Within ML-r2SCAN+rVV10, AlK3Au2Bi2 in No. 6 is found to have an electron band mass of 0.32 mₑ.
Within ML-r2SCAN+rVV10, NH4CH2NS2 in Cc is found to have a mh* of 3.9 mₑ.
Ba3NiSi3 in No. 12 was studied in ML-r2SCAN, where its modulus of rigidity equals 18.1 GPa.
Within ML-r2SCAN, the ZnO(0001)/Ni2In3 interface is found to have a γ_int of 1.14 J/m².
Within ML-r2SCAN with HSE06 band edges, the Ru_Nb defect in Li5NbO5 in No. 12 (remark: further charges may be stable) is found to have a (+/0) donor level above the valence band of 1.67 eV.
Zn vacancy in Zn4SeO3 in P-43m (in the growth that favours it most) was studied in ML-r2SCAN with HSE06 band edges (remark: further charges may be stable), where its defect formation energy with EF halfway between the VBM and CBM equals 3.07 eV.
Within ML-r2SCAN+rVV10, amorphous Ti67Si26Sr7 oxide (remark: a learned potential made the glass) is found to have a density ρ of 3.48 g/cm^3.
Within ML-r2SCAN+rVV10, CsK2CdBr4 in No. 10 is found to have a predicted energy gap of 1.36 eV.
Within ML-r2SCAN+rVV10, a (010)-oriented Tc5Ru5O17 surface in No. 2 is found to have a surface energy of 1.85 J/m².
The neutral V_Cu defect in KCu2Te3 in No. 63 (Cu-rich conditions) was studied in ML-r2SCAN, where its E_f equals 0.49 eV.
TaV2SbO10 in No. 1 was studied in ML-r2SCAN, where its electron band mass equals 1.53 mₑ.
Within ML-r2SCAN+rVV10 with HSE06 band edges, KBr(100)/CrN(100) is found to have a valence band offset (KBr relative to CrN) of -2.81 eV.